Estimates, from a fitted model

ML-estimated elastic constant C11 [GPa]
CrPt5 is 324
LaHg3Br3Cl3 is 33.4
Ti6Al5 is 216
Zn3SeO5 is 110
potassium cerium telluride KCeTe2 is 53
Al-Ti compound Al1.43Ti0.57 is 212
tetragonal Zr-Ni-Fe compound Zr2Ni0.2Fe0.8 [I4/mcm, no. 140] is 135
Ti0.54V0.46 is 148
neodymium rhodium nitride NdRh3N is 287
YSiNO5 is 151
Ba3Sb2MoO9 is 103
rubidium lead bromide Rb11Pb2Br15 is 23.8
GeC is 399
potassium barium fluoride KBaF3 is 77
Ni-Mn-Rh compound Ni54Mn23Rh23 is 231
Tl0.3Ni0.7 is 176